- K5Mg3F12 in No. 189: ML-r²SCAN first-moment Debye temperature 432 K
- Rb4HCl3 in No. 65: ML-r2SCAN+rVV10 first-moment Debye temperature 266 K